Surrogate-model predictions

theta-aluminum(III) oxide, As(Al)-Sb(Al) associate | surrogate HSE06 (remark: shallow levels aren't counted) | transition level (0/2+) above E_v 3.73 eV
monoclinic hafnium(IV) oxide, v(O)-Be(i) associate | ML-estimated HSE06 (remark: shallow levels aren't counted) | transition level (2+/4+) above E_v 2.76 eV